Estimated by a model fitted to DFT

When the La(111)/PbWO<sub>4</sub>(001) interface is calculated with ML-r²SCAN+rVV10 (remark: this method failed a lab check: a work of adhesion's change between two substrates), the work of separation is 1.4 J/m^2.
When the α-Pa(110)/cubic CsHgF<sub>3</sub>(100) interface is calculated with ML-r²SCAN+rVV10 (remark: this method failed a lab check: work of separation), the work of separation is 5.2 J/m^2.
When P21212 Pd7Se4(110) on R-3m CsICl2(01-12) is calculated with ML-r²SCAN+rVV10 (remark: this method failed a lab check: work of separation), the work of separation is 0.8 J/m^2.
When the CuPd(110)/diamond-type C(110) interface is calculated with ML-r²SCAN+rVV10 (remark: this method failed its lab check), the work of separation is 3.6 J/m^2.
When the tetragonal Nb<sub>3</sub>B<sub>2</sub>(100)/cuprite Cu<sub>2</sub>O(110) interface is calculated with ML-r²SCAN+rVV10 (remark: this method failed a lab check: work of separation), the work of separation is 3.7 J/m^2.
We ran ML-r²SCAN+rVV10 on the tetragonal SmSF(001)/perovskite CaSnO<sub>3</sub>(010) interface and found that its work of separation is 1.5 J/m^2.
When the orthorhombic Ag<sub>2</sub>SO<sub>4</sub>(011)/cubic Cu<sub>3</sub>TaSe<sub>4</sub>(110) interface is calculated with ML-r²SCAN+rVV10, the work of separation is 0.9 J/m^2.
We ran ML-r²SCAN+rVV10 on the tetragonal TaTe<sub>4</sub>(100)/tetragonal Sr<sub>2</sub>Nb<sub>5</sub>O<sub>9</sub>(001) interface and found that its work of separation is 1.1 J/m^2.
When the hexagonal NiSb(10-10)/L12 VRh<sub>3</sub>(110) interface is calculated with ML-r²SCAN+rVV10, the work of separation is 4.3 J/m^2.
When Fm-3m LaMg3(110) on Fm-3m YB12(110) is calculated with ML-r²SCAN+rVV10, the work of separation is 3.9 J/m^2.
We ran ML-r²SCAN+rVV10 on the fcc Cu(111)/tetragonal BaTe<sub>3</sub>(100) interface (remark: this method failed a lab check: work of separation) and found that its work of separation is 1.3 J/m^2.
We ran ML-r²SCAN+rVV10 on the hexagonal TaS<sub>2</sub>(0001)/trigonal HfS<sub>2</sub>(0001) interface (remark: this method failed a lab check: work of separation) and found that its work of separation is 0.3 J/m^2.
We ran ML-r²SCAN+rVV10 on the orthorhombic HfSi(110)/tetragonal Pd<sub>4</sub>S(100) interface and found that its work of separation is 4 J/m^2.
When the Co(0001)/β-silicon nitride-type Si<sub>3</sub>N<sub>4</sub>(0001) interface is calculated with ML-r²SCAN+rVV10 (remark: this method failed its lab check), the work of separation is 2.6 J/m^2.
We ran ML-r²SCAN+rVV10 on the La(111)/Si-terminated RuSi(111) interface (remark: this method has passed no lab check, and failed one on pairs that react) and found that its work of separation is 3.4 J/m^2.
When the orthorhombic MgB<sub>4</sub>(101)/cubic FeSi(100) interface is calculated with ML-r²SCAN+rVV10, the work of separation is 3.1 J/m^2.
When Immm V3B4(001) on Pbcn FeAl3Si2(100) is calculated with ML-r²SCAN+rVV10, the work of separation is 3.6 J/m^2.
When the trigonal SnS<sub>2</sub>(0001)/cubic BP(110) interface is calculated with ML-r²SCAN+rVV10, the work of separation is 0.3 J/m^2.
When the tetragonal W<sub>5</sub>Si<sub>3</sub>(110)/WC-type MoP(10-10) interface is calculated with ML-r²SCAN+rVV10, the work of separation is 3.4 J/m^2.
When the cubic CaO(100)/tetragonal AgAlSe<sub>2</sub>(103) interface is calculated with ML-r²SCAN+rVV10, the work of separation is 0.6 J/m^2.
When Fm-3m LaSe(100) on 6H SiC(10-10) is calculated with ML-r²SCAN+rVV10 (remark: this method failed a lab check: work of separation), the work of separation is 2.5 J/m^2.
We ran ML-r²SCAN+rVV10 on the tetragonal TaMoN(001)/rhombohedral LiPb(11-20) interface and found that its work of separation is 1.1 J/m^2.
When the Heusler Co<sub>2</sub>MnGe(110)/Chevrel-phase Mo<sub>3</sub>Te<sub>4</sub>(01-12) interface is calculated with ML-r²SCAN+rVV10, the work of separation is 1.6 J/m^2.
We ran ML-r²SCAN+rVV10 on the MoSi2-type TaNi<sub>2</sub>(110)/cubic CdF<sub>2</sub>(111) interface (remark: this method failed a lab check: work of separation) and found that its work of separation is 1.5 J/m^2.